Estimates for ideal, clean interfaces

Formula & Method & Remark & W$_{sep}$ [J m-2] \\
\hline
I41/amd MoB(001) on Pm-3m YZn(100) & estimated r2SCAN+rVV10 & - & 3.46 \\
Ta$_3$N$_5$(110) (pseudobrookite type)/CoAl(110) interface & estimated r2SCAN+rVV10 & this method failed its lab check & 1.91 \\